Estimates, from a fitted model

# ML-estimated bulk modulus B [gigapascals]; ML-estimated formation enthalpy [eV/atom]; ML-estimated room-temperature thermal conductivity [W m⁻¹ K⁻¹]
Cl5Ni2 (Pnma, No. 62) is 26.5, -0.9, 2.5
Sn2Pb3O8 is 106, -1.5, 2.4
NiPd3 is 186, -0.04, 80
Al1.002Fe0.0018V0.0012HO2 is 148, -2.6, 11
CaIn0.05Sn6.95Pt2 is 82, -0.49, 17
AlTiScC is 120, -0.69, 26
RhSiF6 is 32.7, -2.7, 3.4
WNb2Gd2Sr4O15 is 126, -3.2, 1.1
Ti2CSe is 172, -1.2, 21
SrC10 is 119, -0.04, 55
nickel monoiodide (NiI) (Fm-3m, No. 225) is 33.1, -0.23, 16
Nd2Se3O12 is 63, -1.8, 2.1
PrSbO4 is 140, -2.6, 4.5
TlYb6RbO11 is 133, -3.2, 2.6
Lu2Ge7Ir12 is 229, -0.49, 6.7
Rb2As4O7 is 18.5, -1.6, 1.6
YbNiGa2 is 95, -0.61, 20
AgIn0.92Fe0.08O2 is 135, -1.3, 4.7
Hg4In6Te13 is 27.8, -0.33, 0.9
Cs3B2F9 is 13.8, -3.2, 1.2
LiV0.5P1.5O4 is 50, -2.5, 3.0
Fe12Bi3Y7As7 is 94, -0.63, 3.2
Ba2CaNi2Bi2O8 (I4/mmm, No. 139) is 79, -2.0, 1.5
MgNa6Si2 is 23.4, -0.14, 1.3
Mo0.53W0.47 (Im-3m, No. 229) is 289, -0.04, 140
Ag8Fe2O7 is 92, -0.62, 1.8
Mn3Cu5 is 104, 0.01, 46
NaFe4As12 is 114, -0.25, 3.1
Br32Fe6Ge2Pt3 is 13.4, -0.63, 0.9
Pd2Hf is 162, -0.8, 20
TbLuO3 is 160, -3.9, 2.6
Sc2Rb6SeI2Cl18 is 14.2, -1.7, 0.46